calcium cyanamide in I4<sub>1</sub>/amd
functional: ML-r²SCAN
P-wave velocity V<sub>P</sub>: 6.74 km s⁻¹

SrMg3In in P63mc
functional: ML-r²SCAN
P-wave velocity V<sub>P</sub>: 4.30 km s⁻¹

PdMo<sub>6</sub>As in Pm-3
functional: ML-r²SCAN
P-wave velocity V<sub>P</sub>: 6.25 km s⁻¹

IrRh<sub>2</sub>CoLa<sub>6</sub> in Pmma
functional: ML-r²SCAN
P-wave velocity V<sub>P</sub>: 3.10 km s⁻¹

Nb<sub>3</sub>Mg<sub>6</sub>YAs<sub>4</sub>N<sub>6</sub> in P1
functional: ML-r²SCAN
P-wave velocity V<sub>P</sub>: 6.05 km s⁻¹

Cr<sub>2</sub>YBiO<sub>6</sub> in R3
functional: ML-r2SCAN+U
P-wave velocity V<sub>P</sub>: 6.28 km s⁻¹

InNiO<sub>2</sub> in R-3m
functional: ML-r²SCAN
P-wave velocity V<sub>P</sub>: 5.69 km s⁻¹

Pb<sub>3</sub>Y<sub>5</sub>Sb in P-3
functional: ML-r²SCAN
P-wave velocity V<sub>P</sub>: 3.86 km s⁻¹

Ba2NiIrSn4 in P-1
functional: ML-r²SCAN
P-wave velocity V<sub>P</sub>: 3.45 km s⁻¹

AlNb<sub>3</sub>Sr<sub>4</sub> in Pmm2
functional: ML-r²SCAN
P-wave velocity V<sub>P</sub>: 3.50 km s⁻¹

CaMg2O6 in P42/mnm
functional: ML-r²SCAN
P-wave velocity V<sub>P</sub>: 8.00 km s⁻¹

Ti4MgC2 in Cmcm
functional: ML-r²SCAN
P-wave velocity V<sub>P</sub>: 7.97 km s⁻¹

LuNiSi4 in Cmmm
functional: ML-r²SCAN
P-wave velocity V<sub>P</sub>: 6.20 km s⁻¹

Mn<sub>3</sub>Sb in Pm-3m
functional: ML-r²SCAN
P-wave velocity V<sub>P</sub>: 4.18 km s⁻¹

Sc<sub>6</sub>Co<sub>3</sub>Ge<sub>18</sub>Bi<sub>8</sub>Pt<sub>16</sub> in P4/mmm
functional: ML-r2SCAN+rVV10
P-wave velocity V<sub>P</sub>: 4.08 km s⁻¹

Fe<sub>5</sub>Ta<sub>4</sub>Sc in P4/mmm
functional: ML-r²SCAN
P-wave velocity V<sub>P</sub>: 4.87 km s⁻¹

CaCu2InF8 in P2/m
functional: ML-r²SCAN
P-wave velocity V<sub>P</sub>: 4.14 km s⁻¹

MnAg<sub>2</sub>P<sub>3</sub> in Imm2
functional: ML-r2SCAN+rVV10
P-wave velocity V<sub>P</sub>: 4.52 km s⁻¹

Mo<sub>5</sub>As<sub>4</sub> in I4/m
functional: ML-r²SCAN
P-wave velocity V<sub>P</sub>: 5.72 km s⁻¹

Co<sub>7</sub>Mg<sub>4</sub>Ge<sub>6</sub> in Im-3m
functional: ML-r²SCAN
P-wave velocity V<sub>P</sub>: 5.89 km s⁻¹

Hg<sub>2</sub>YLa in P2<sub>1</sub>
functional: ML-r²SCAN
P-wave velocity V<sub>P</sub>: 3.08 km s⁻¹

LiSmNb3Al3O14 in Amm2
functional: ML-r²SCAN
P-wave velocity V<sub>P</sub>: 7.70 km s⁻¹

NdAuBi in P63mc
functional: ML-r2SCAN+rVV10
P-wave velocity V<sub>P</sub>: 3.09 km s⁻¹

Pd<sub>4</sub>La<sub>2</sub>SbP<sub>3</sub> in P-4m2
functional: ML-r²SCAN
P-wave velocity V<sub>P</sub>: 4.64 km s⁻¹